Estimated by a model fitted to DFT

At the ML-estimated HSE06 level, the nearest-neighbour pair of a single Se atom replacing Si and Ni at a site normally held by Si in zinc-blende SiGe (F-43m) (an ordered alloy) (remark: shallow levels aren't counted) shows a ε(+1/0) above the valence band maximum of 0.33 eV. According to surrogate HSE06, As on Ga's site next to Zn on Ga's site in beta-Ga2O3 (remark: shallow levels aren't counted) has a position of the +1/-1 level above the VBM of 3.35 eV. At the estimated HSE06 level, S on O's site next to S on O's site in theta-Al2O3 (remark: shallow levels aren't counted) shows a location of ε(+4/+3) above the valence band edge of 0.19 eV. According to surrogate HSE06, the Fe_Si-C_i complex in 3C-SiC (F-43m) (remark: shallow levels aren't counted) has an energy of the 0/-1 transition above the valence band top of 1.86 eV. At the ML-predicted HSE06 level, a nearest-neighbor pair of yttrium on the hafnium site and gallium at a hafnium site in zircon-type HfSiO4 (remark: shallow levels aren't counted) shows a ε(+1/0) referenced to the valence band edge of 0.22 eV. According to estimated HSE06, one N atom in place of a host Se atom in the first coordination shell of the Ni-on-W substitution in bulk 2H-WSe2 (remark: shallow levels aren't counted) has a transition level above valence band (0/-1) of 0.41 eV. According to ML-predicted HSE06, the Si-on-C substitution paired with an extra F atom between lattice sites at nearest-neighbour distance in diamond (remark: shallow levels aren't counted) has a transition level above valence band (0/-1) of 0.77 eV. At the ML-predicted HSE06 level, the B_Zr-In_Zr complex in monoclinic ZrO2 (P21/c) (remark: shallow levels aren't counted) shows a +1/0 charge-state transition energy above the VBM of 0.72 eV. According to surrogate HSE06, the nearest-neighbour pair of one Ag atom in place of a host La atom and one Cu atom in an interstitial position in hexagonal La2O3 (remark: shallow levels aren't counted) has a E(+2/+1) − E_VBM of 0.73 eV. According to ML-predicted HSE06, interstitial F next to a single K interstitial in alpha-quartz SiO2 (P3221) (remark: shallow levels aren't counted) has a transition level above valence band (0/-2) of 7.41 eV. According to ML-predicted HSE06, one K atom in an interstitial position paired with Na on the Hf sublattice at nearest-neighbour distance in monoclinic HfO2 (remark: shallow levels aren't counted) has a transition level above valence band (0/-2) of 1.42 eV. According to ML-predicted HSE06, a nearest-neighbor pair of a vacant In site and Ga replacing a P atom in zinc-blende InP (remark: shallow levels aren't counted) has a E(+2/+1) − E_VBM of 0.28 eV. At the ML-predicted HSE06 level, a Mg_Al substitution beside Fe at an Al site in wurtzite AlN (P63mc) (remark: shallow levels aren't counted) shows a location of ε(+1/0) above the valence band edge of 0.17 eV. According to estimated HSE06, the Sn_Zn-Fe_i pair in wurtzite ZnO (P63mc) (remark: shallow levels aren't counted) has a (+4/+3) level measured from the valence band maximum of 0.58 eV. According to estimated DFT-HSE06, substitutional S paired with vanadium in an interstitial position in Ge-I (remark: shallow levels aren't counted) has a (1+/0) level relative to the valence band maximum of 0.6 eV. According to ML-estimated HSE06, the Au-on-Si substitution with Au substituting for Si as its nearest neighbour in diamond cubic Si (Fd-3m) (remark: shallow levels aren't counted) has a transition level above valence band (-1/-2) of 0.98 eV. At the estimated HSE06 level, a complex of one Li atom in place of a host Hf atom and the Si_Hf substitutional defect at nearest-neighbour separation in Hf0.5Zr0.5O2 in hafnia's polar orthorhombic form, with Hf and Zr in alternate (001) planes (remark: shallow levels aren't counted) shows a -1/-3 thermodynamic level (from VBM) of 1.81 eV. At the ML-estimated HSE06 level, a vacant S site in the first coordination shell of the P_W substitutional defect in 2H-WS2 (P63/mmc) (remark: shallow levels aren't counted) shows a 0/-1 thermodynamic level (from VBM) of 0.38 eV. According to surrogate HSE06, Cl on O's site next to Zn on In's site in bixbyite In2O3 (Ia-3) (remark: shallow levels aren't counted) has a ε(+1/0) referenced to the valence band edge of 0.39 eV. According to ML-predicted HSE06, a nearest-neighbor pair of Ta on the Ga site and O replacing a N atom in wurtzite GaN (P63mc) (remark: shallow levels aren't counted) has a +3/+2 thermodynamic level (from VBM) of 1.74 eV. At the surrogate HSE06 level, Nb substituting for Ga beside substitutional Fe on the Ga sublattice in zinc-blende GaAs (remark: shallow levels aren't counted) shows a +2/+1 level, VBM-referenced of 0.01 eV. At the ML-estimated HSE06 level, the nearest-neighbour pair of an interstitial Cl atom and interstitial H in rhombohedral LaAlO3 (remark: shallow levels aren't counted) shows a transition level above valence band (+3/+2) of 0.18 eV.